{"formula": "lanthanum titanium oxynitride", "sg": "I212121", "case": "paired N-on-La and La-on-N antisites, charge: 0", "xc": "ML-r2SCAN", "antisite pair formation energy (nearby sites) [eV]": 10.09}
{"formula": "C9H8N4", "sg": "P21", "xc": "ML-GW (G0W0@r²SCAN)", "estimated Eg [eV]": 5.50}
{"formula": "Sc3Al3SiTe4", "sg": "Fm-3m", "xc": "ML-r²SCAN+rVV10", "estimated Eg [eV]": 0.00}
{"formula": "AlP1−xSbx (x = 0.8125)/Al0.4375Ga0.5625As0.5Sb0.5 interface, coherently strained to (001)-oriented InP", "xc": "ML-HSE06 with spin–orbit coupling", "remark": "this method failed a lab check", "valence band offset Ev(first layer) − Ev(second layer) [eV]": 0.03}
{"formula": "Ca2SiF8", "sg": "C2/m", "xc": "ML-r2SCAN", "remark": "without LO-TO splitting", "highest-frequency Γ mode without LO–TO splitting [1/cm]": 766}
{"formula": "Ni2V4MoO15", "sg": "C2/m", "xc": "ML-r²SCAN+U", "electron effective mass [m0]": 4.8}
{"formula": "Y3Ir2PtIn2Ga", "sg": "Amm2", "xc": "ML-r2SCAN", "bare plasma frequency ωpl [eV]": 3.52}
{"formula": "TlTaF6", "sg": "P1", "case": "(2-11) surface", "xc": "ML-r2SCAN", "specific surface energy [J/m²]": 0.16}